* C₄H₁₀CuN₂O₄(201̄) surface in C2/m: ML-RPBE adsorption energy of atomic hydrogen at the GGA-RPBE level 0.17 eV
* PdTa₃Hf₂CN₄(213̄0) surface in P3̄: an ML model of the study of adsorption in HSE06 (starting from r2SCAN+rVV10's structures) HSE06 adsorption energy of O -1.75 eV
* Co₅Ni₆Te₁₂Pb₄S₁₈(109) surface in P4/mmm: an ML model of the study of adsorption in HSE06+D4 (starting from r2SCAN's structures) E_ads of CO (HSE06+D4) -1.08 eV
* KSbSe₃(101̄) surface in P2₁: an ML model of the study of adsorption in HSE06+D4 (starting from r2SCAN+rVV10's structures) adsorption energy ΔE_O calculated with HSE06+D4 1.69 eV
* VSe₂(331) surface in F4̄3m: ML-RPBE adsorption energy of atomic hydrogen at the GGA-RPBE level 0.07 eV
* Mg₅Mn(131) surface in Cmmm: ML-RPBE ΔE_OH* (RPBE) -1.30 eV
* HfRb₂Te₃(111̄) surface in P2₁/c: ML-RPBE adsorption energy of atomic hydrogen at the GGA-RPBE level 0.78 eV
* HfMnSr₂O₆(104) surface in P4/mmm: an ML model of the study of adsorption in HSE06+D4 (starting from r2SCAN's structures) adsorption energy ΔE_O calculated with HSE06+D4 2.06 eV
* Ga₆CuRh(010) surface in Cmmm: ML-RPBE adsorption energy of atomic hydrogen at the GGA-RPBE level 0.07 eV
* Mn₃Zr₅N(101̄0) surface in P6₃/mcm: ML-RPBE adsorption energy of atomic oxygen at the GGA-RPBE level -2.86 eV
* PdPtB(120) surface in Fdd2: an ML model of the study of adsorption in HSE06+D4 (starting from r2SCAN+rVV10's structures) adsorption energy ΔE_O calculated with HSE06+D4 -0.38 eV
* Nb₄BBi₂(121) surface in I4/m: ML-RPBE adsorption energy of atomic sulfur at the GGA-RPBE level -2.26 eV